Surrogate-model predictions

rutile germania, V$_{\mathrm{Ge}}$-mediated In$_{\mathrm{Ge}}$ diffusion, charge state -5 | ML-HSE06 | migration barrier 2.51 eV
tetragonal zirconium dioxide, migration of the N interstitial, charge state +1 | ML-estimated r²SCAN | migration barrier 1.22 eV
polar orthorhombic hafnia, V$_{\mathrm{Hf}}$-mediated Fe$_{\mathrm{Hf}}$ diffusion, charge state -3 | ML-predicted r²SCAN | migration barrier 2.67 eV
wurtzite gallium nitride, migration of the Fe interstitial, charge state +3 | estimated r²SCAN | migration barrier 1.49 eV
wurtzite beryllium oxide, migration of the Br interstitial, charge state +1 | ML-predicted r²SCAN | migration barrier 1.84 eV
fcc gold, V$_{\mathrm{Au}}$-mediated Pt$_{\mathrm{Au}}$ diffusion | ML-r²SCAN | migration barrier 1.14 eV
β-gallium(III) oxide, V$_{\mathrm{Ga}}$-mediated Lu$_{\mathrm{Ga}}$ diffusion, charge state -3 | estimated HSE06 | migration barrier 2.14 eV
GaAs [F-43m], Te migration by the interstitial mechanism, zinc-blende, charge 0 | estimated r²SCAN | migration barrier 0.92 eV
rhombohedral LAO, migration of the Pt interstitial, charge state 0 | ML-predicted r²SCAN | migration barrier 1.46 eV
rhombohedral yttrium oxyfluoride, migration of the S interstitial, charge state 0 | ML-predicted HSE06 | migration barrier 1.15 eV
zincblende boron nitride, migration of the I interstitial, charge state +1 | surrogate r²SCAN | migration barrier 2.94 eV
Y2O3 [Ia-3], vanadium migration by the interstitial mechanism, bixbyite, charge 0 | ML-r²SCAN | migration barrier 1.71 eV
Al2O3 [R-3c], Ta migration by the interstitial mechanism, corundum, charge 0 | ML-HSE06 | migration barrier 2.21 eV
zincblende gallium phosphide, migration of the F interstitial, charge state +1 | ML-predicted r²SCAN | migration barrier 1.71 eV
rocksalt magnesium oxide, migration of the S interstitial, charge state -2 | estimated HSE06 | migration barrier 1.82 eV
4H-silicon carbide, migration of the As interstitial, charge state -1 | surrogate r²SCAN | migration barrier 1.89 eV
SiO2 [P3221], F migration by the vacancy mechanism, α-quartz, on O's site, paired with a vacancy of O, charge +3 | estimated r²SCAN | migration barrier 3.31 eV
ordered zincblende SiGe, migration of the C interstitial, charge state -2 | surrogate HSE06 | migration barrier 0.85 eV
zincblende zinc selenide, migration of the Zr interstitial, charge state +4 | ML-r²SCAN | migration barrier 1.84 eV
garnet YAG, migration of the Se interstitial, charge state 0 | estimated HSE06 | migration barrier 0.92 eV
zincblende aluminum arsenide, V$_{\mathrm{Al}}$-mediated Ca$_{\mathrm{Al}}$ diffusion, charge state -4 | estimated r²SCAN | migration barrier 2.13 eV
C [Fd-3m], Cr migration by the vacancy mechanism, diamond-cubic, on C's site, paired with a vacancy of C, charge +1 | ML-predicted r²SCAN | migration barrier 8.38 eV